# Estimates from a network trained on simulations for materials that may not exist

Within ML-r²SCAN, Hf4ZrAlN2 (#187) is found to have a plasma frequency of 3.61 eV.
GaMg6Cu2 (#123) was studied in ML-r²SCAN, where its plasma frequency equals 6.89 eV.